Estimates for ideal, clean interfaces

Ca(001) on Sr-ended SrZrO3(010) (orthorhombic perovskite structure) was studied in surrogate r2SCAN+rVV10 (remark: this method failed a lab check: a work of adhesion's change between two substrates), where its W_sep equals 0.7 J/m^2.
Within surrogate r2SCAN+rVV10, Im-3m Ta(110) on P4/mbm V3B2(100) is found to have a W_sep of 5.69 J/m^2.
Within surrogate r2SCAN+rVV10, cubic ThGe (100) covered by tetragonal In (001) is found to have a W_sep of 1.36 J/m^2.
Within surrogate r2SCAN+rVV10, Fm-3m Co2MnGa(100) on P42/nmc HfO2(001) (remark: this method failed a lab check: work of separation) is found to have a W_sep of 1.72 J/m^2.